# Approximate values from a learned model for real and hypothetical materials

When ZnAuF₇ in Pmma is calculated with ML-r2SCAN meta-GGA, the mean linear thermal expansion at 300 K is 23 ppm/K. When trilithium vanadate in C2/c is calculated with ML-r2SCAN meta-GGA, the mean linear thermal expansion at 300 K is 22 ppm/K. We ran ML-r²SCAN, quasi-harmonic to first order on Hf₄ZrBe₅Ga₂Ag₂ in Pm and found that its mean linear thermal expansion at 300 K by r2SCAN is 9 10⁻⁶/K. We ran ML-r²SCAN, quasi-harmonic to first order on Sc7B6O6N in R-3m and found that its mean linear thermal expansion at 300 K by r2SCAN is 8 10⁻⁶/K. We ran ML-r²SCAN, quasi-harmonic to first order on Mg14GaBi in Amm2 and found that its mean linear thermal expansion at 300 K by r2SCAN is 22 10⁻⁶/K. We ran ML-r²SCAN, quasi-harmonic to first order on Mn₇Ni₄Sn₅ in P4̄3m and found that its mean linear thermal expansion at 300 K by r2SCAN is 16 10⁻⁶/K. We ran ML-r²SCAN+rVV10, quasi-harmonic to first order on BeS in F-43m and found that its mean linear thermal expansion at 300 K by r2SCAN is 6 10⁻⁶/K. When AgZnPS4 in Pna21 is calculated with ML-r2SCAN meta-GGA, the mean linear thermal expansion at 300 K is 11 ppm/K. We ran ML-r²SCAN+rVV10, quasi-harmonic to first order on Y4MgNi12 in Im-3m and found that its mean linear thermal expansion at 300 K by r2SCAN is 12 10⁻⁶/K. We ran ML-r2SCAN meta-GGA on LaPdCuAl in R3m and found that its mean linear thermal expansion at 300 K is 12 ppm/K. We ran ML-r²SCAN+rVV10, quasi-harmonic to first order on RbK2Li9Bi4 in P4/mmm and found that its mean linear thermal expansion at 300 K by r2SCAN is 34 10⁻⁶/K. We ran ML-r2SCAN meta-GGA on Sc₂Pd₅In in Pbam and found that its mean linear thermal expansion at 300 K is 13 ppm/K. We ran ML-r²SCAN, quasi-harmonic to first order on Cs₃K₃P₇N₇ in R3̄m and found that its mean linear thermal expansion at 300 K by r2SCAN is 27 10⁻⁶/K. When Ru3OsO8 in Immm is calculated with ML-r2SCAN meta-GGA, the mean linear thermal expansion at 300 K is 4 ppm/K. We ran ML-r2SCAN meta-GGA on LaTi2O4 in P-4c2 and found that its mean linear thermal expansion at 300 K is 8 ppm/K. When TiVGeC in P4mm is calculated with ML-r²SCAN, quasi-harmonic to first order, the mean linear thermal expansion at 300 K by r2SCAN is 8 10⁻⁶/K. When AgSeS in R3m is calculated with ML-r²SCAN+rVV10, quasi-harmonic to first order, the mean linear thermal expansion at 300 K by r2SCAN is 15 10⁻⁶/K. We ran ML-r2SCAN meta-GGA on Cs₅In₃Si₂O₁₄ in Pca2₁ and found that its mean linear thermal expansion at 300 K is 15 ppm/K. When Al₂Zn₅Ga₂Ni₅C₄N₄ in R3m is calculated with ML-r2SCAN meta-GGA, the mean linear thermal expansion at 300 K is 8 ppm/K. When RuPd₂Pt₈ in C2/m is calculated with ML-r²SCAN, quasi-harmonic to first order, the mean linear thermal expansion at 300 K by r2SCAN is 9 10⁻⁶/K. When ordered Sc₀.₁₂₅Ga₀.₈₇₅N in Cm is calculated with ML-r2SCAN meta-GGA, the mean linear thermal expansion at 300 K is 4 ppm/K. We ran ML-r2SCAN meta-GGA on Sr3ScRhS6 in R-3c and found that its mean linear thermal expansion at 300 K is 14 ppm/K. When PbP₆N₁₂H₄ in Fmm2 is calculated with ML-r2SCAN meta-GGA, the mean linear thermal expansion at 300 K is 6 ppm/K. We ran ML-r2SCAN meta-GGA on Be6SnO8 in Fm-3m and found that its mean linear thermal expansion at 300 K is 7 ppm/K. When Mg8Sb3IrRh4 in Cmcm is calculated with ML-r²SCAN, quasi-harmonic to first order, the mean linear thermal expansion at 300 K by r2SCAN is 14 10⁻⁶/K. We ran ML-r²SCAN, quasi-harmonic to first order on ordered Mg₁.₇₅Cd₀.₇₅Zn₀.₅As₂ in Pmm2 and found that its mean linear thermal expansion at 300 K by r2SCAN is 14 10⁻⁶/K. We ran ML-r²SCAN, quasi-harmonic to first order on Ba₂Au₇Al in P4̄m2 and found that its mean linear thermal expansion at 300 K by r2SCAN is 17 10⁻⁶/K. When Li₂VO₂ in P3̄m1 is calculated with ML-r²SCAN, quasi-harmonic to first order, the mean linear thermal expansion at 300 K by r2SCAN is 16 10⁻⁶/K. We ran ML-r2SCAN meta-GGA on Sr₁₄NbGa₇C₈ in P4/mmm and found that its mean linear thermal expansion at 300 K is 14 ppm/K. When ScAl₁₀Ag₁₆B₅O₃₂ in P1̄ is calculated with ML-r²SCAN, quasi-harmonic to first order, the mean linear thermal expansion at 300 K by r2SCAN is 7 10⁻⁶/K. We ran ML-r²SCAN, quasi-harmonic to first order on ordered Ca₆Si₁.₅Ge₂.₅Po in Pmc2₁ and found that its mean linear thermal expansion at 300 K by r2SCAN is 15 10⁻⁶/K. We ran ML-r²SCAN, quasi-harmonic to first order on Hf2Mn3Co in P4332 and found that its mean linear thermal expansion at 300 K by r2SCAN is 10 10⁻⁶/K.